Input parameters for MgSb: ML-estimated polycrystalline bulk modulus = 41 GPa

Input parameters for Al(CoB)2: ML-estimated polycrystalline bulk modulus = 210 GPa

Input parameters for Re3O: ML-estimated polycrystalline bulk modulus = 430 GPa

Input parameters for Os3N: ML-estimated polycrystalline bulk modulus = 340 GPa

Input parameters for NdO2 (space group Pnma): ML-estimated polycrystalline bulk modulus = 160 GPa

Input parameters for Na14Mg2S9: ML-estimated polycrystalline bulk modulus = 38 GPa

Input parameters for hexagonal Ir0.3Os0.7 (space group P63/mmc): ML-estimated polycrystalline bulk modulus = 370 GPa

Input parameters for Ba2N0.99Ga0.01: ML-estimated polycrystalline bulk modulus = 21 GPa

Input parameters for K4Sc2Pd2C5: ML-estimated polycrystalline bulk modulus = 49 GPa

Input parameters for SrPF: ML-estimated polycrystalline bulk modulus = 55 GPa

Input parameters for NaNd36S5V: ML-estimated polycrystalline bulk modulus = 70 GPa